# Predictions of a model fitted to DFT for real and hypothetical materials

ML-DFT (r2SCAN) run on La12Ti2In3 (I4/mmm) finished: modulus of rigidity = 18 GPa
ML-r2SCAN+rVV10 run on Cmc21 Y3GaO6(110) on F-43m InAs(100) (remark: this method failed a lab check) finished: work of separation = 0.8 J/m^2
ML-DFT (r2SCAN) run on Hf7 S12 Y1 (C2/m) finished: plasma frequency ω_p = 3.4 eV
ML-HSE06+SOC run on Si0.15625Ge0.84375/Ge0.90625Sn0.09375 heterojunction (substrate: Si0.25Ge0.75(001)) (remark: this method failed a lab check) finished: conduction-band edge of the second layer above that of the first layer = -0.1 eV
ML-r2SCAN+rVV10 run on Ba8NiCa2 (C2/m) finished: plasma frequency ω_p = 1.3 eV
ML-r2SCAN+rVV10 run on S5 Sc2 Sn1 (C2/m) finished: effective mass of electrons = 0.7 mₑ
ML-DFT (r2SCAN) run on Ra5Te3S2 (I-4m2), neutral S vacancy, S-rich finished: ΔE_f = 4.9 eV
ML-DFT (r2SCAN) run on non-crystalline 87.6SiO2·12.4La2O3 (remark: a learned potential made the glass) finished: energy of formation (E_form) = -3.1 eV/atom